Machine-learning estimates, not calculations

Te(10-10) (P3$_{1}$21)/HfS$_{2}$(0001) (P-3m1) by surrogate r2SCAN+rVV10 → interfacial work of separation 0.23 J m⁻²